Estimated by a model fitted to DFT

With ML-predicted r2SCAN+rVV10, we obtain for ScPt(111)/ZrW2(111) an interface separation energy of 4.1 J m-2.
Calculations on TaB2(0001)/NbAs2(20-1) with ML-predicted r2SCAN+rVV10 yield an interface separation energy of 3.9 J m-2.
Calculations on Pb(110)/BaNiF6(10-10) with ML-predicted r2SCAN+rVV10 (remark: this method failed a lab check: work of separation) yield an interface separation energy of 1.6 J m-2.
With ML-predicted r2SCAN+rVV10, we obtain for Ir(100)/Sb2S3(101) (remark: this method failed a lab check: work of separation) an interface separation energy of 3.1 J m-2.
With ML-predicted r2SCAN+rVV10, we obtain for the VSi-terminated V3Si(001)–CuPd(110) interface (remark: this method has passed no lab check, and failed one on pairs that react) a work of interfacial separation per unit area of 4.3 J m-2.
With ML-predicted r2SCAN+rVV10, we obtain for Ta2Si(101)/Mg(0001) an interface separation energy of 2.4 J m-2.
With ML-predicted r2SCAN+rVV10, we obtain for SrPd5(0001)/Ta3AlC2(0001) an interface separation energy of 5.3 J m-2.
Calculations on P63/mmc Ti2AlN(0001) on Pnma Ru4Si3(001) with ML-predicted r2SCAN+rVV10 yield an interface separation energy of 5.1 J m-2.